Estimates for ideal, clean interfaces

Within ML-predicted r2SCAN+rVV10, defect chalcopyrite ZnIn2Te4(001) deposited on monoclinic Nb2O5(001) is found to have a work of separation per unit area of 0.32 J/m2. Ta(110) on NiSi2(110) (fluorite structure) was studied in ML-predicted r2SCAN+rVV10 (remark: this method has passed no lab check, and failed one on pairs that react), where its interface separation energy equals 4.09 J/m2. hexagonal LaZn5(11-21) deposited on CaCu5-type YCo5(10-10) was studied in ML-predicted r2SCAN+rVV10, where its work of separation per unit area equals 3.39 J/m2. cubic CaS(100) deposited on orthorhombic LaOS(201) was studied in ML-predicted r2SCAN+rVV10, where its work of separation per unit area equals 0.78 J/m2. Ca(111)/NbC(110) was studied in ML-predicted r2SCAN+rVV10 (remark: this method has passed no lab check, and failed one on pairs that react), where its interface separation energy equals 3.06 J/m2. body-centered cubic Na(111) deposited on orthorhombic GeSe(100) was studied in ML-predicted r2SCAN+rVV10 (remark: this method failed a lab check: work of separation), where its work of separation per unit area equals 0.67 J/m2. Within ML-predicted r2SCAN+rVV10, cubic GaN(100) deposited on cubic LaP(100) is found to have a work of separation per unit area of 3.27 J/m2. Within ML-predicted r2SCAN+rVV10, Ir(111)/LaPO4(010) (remark: this method failed a lab check: a work of adhesion's change between two substrates) is found to have an interface separation energy of 0.72 J/m2. tetragonal CuGaS2(101) deposited on Nowotny–Juza LiZnP(110) was studied in ML-predicted r2SCAN+rVV10, where its work of separation per unit area equals 0.99 J/m2. cubic Ir3Ge7(110) deposited on cubic PbF2(111) was studied in ML-predicted r2SCAN+rVV10 (remark: this method failed a lab check: work of separation), where its work of separation per unit area equals 0.83 J/m2. F-43m GaAs(100) on Cmce BaB2Se6(001) was studied in ML-predicted r2SCAN+rVV10, where its work of separation per unit area equals 0.32 J/m2. Within ML-predicted r2SCAN+rVV10, P63/mmc Ta2AlC(0001) on P63mc CdS(0001)B (remark: this method failed a lab check: work of separation) is found to have a work of separation per unit area of 3.61 J/m2. Within ML-predicted r2SCAN+rVV10, B2 TbZn(111) deposited on body-centered cubic Li(100) is found to have a work of separation per unit area of 1.49 J/m2. Within ML-predicted r2SCAN+rVV10, cubic MgAu(110) deposited on orthorhombic Ba2ZnAs2(010) (remark: this method failed a lab check: work of separation) is found to have a work of separation per unit area of 0.85 J/m2. trigonal BaZnO2(10-10) deposited on hexagonal Al5C3N(0001) was studied in ML-predicted r2SCAN+rVV10, where its work of separation per unit area equals 1.82 J/m2. Within ML-predicted r2SCAN+rVV10, tetragonal TiAlN2(110) [rock salt (100)] deposited on rhombohedral Pt3Te4(0001) is found to have a work of separation per unit area of 0.86 J/m2. Cmcm TiSi2(021) on P21/m ZrS3(001) was studied in ML-predicted r2SCAN+rVV10 (remark: this method failed a lab check: work of separation), where its work of separation per unit area equals 0.84 J/m2. Cmcm InI(010) on Fmmm Rb2P3(001) was studied in ML-predicted r2SCAN+rVV10, where its work of separation per unit area equals 0.34 J/m2. Within ML-predicted r2SCAN+rVV10, monoclinic ZrTe3(001) deposited on hexagonal Ti3Se4(10-10) is found to have a work of separation per unit area of 0.96 J/m2. Within ML-predicted r2SCAN+rVV10, Sc(0001)/Hf-terminated HfB2(0001) (remark: this method has passed no lab check, and failed one on pairs that react) is found to have an interface separation energy of 3.71 J/m2. Within ML-predicted r2SCAN+rVV10, orthorhombic Cu3AsS4(010) deposited on rhombohedral CuRhO2(01-12) is found to have a work of separation per unit area of 1.46 J/m2. Within ML-predicted r2SCAN+rVV10, orthorhombic BaB2Se6(001) deposited on chalcopyrite MgGeP2(110) is found to have a work of separation per unit area of 0.26 J/m2. Fddd TiSi2(111) on I4/mmm Na2HgO2(001) was studied in ML-predicted r2SCAN+rVV10 (remark: this method failed a lab check: work of separation), where its work of separation per unit area equals 0.83 J/m2. β-Co(100) deposited on hexagonal GaS(0001) was studied in ML-predicted r2SCAN+rVV10 (remark: this method failed a lab check: work of separation), where its work of separation per unit area equals 0.93 J/m2.